Estimated by a model fitted to DFT

- 3C-SiC (F-43m), interstitial F next to interstitial Li: ML-estimated HSE06 (remark: shallow levels aren't counted) trap level E$_{t}$ − E$_{v}$ (0/+2) 0.43 eV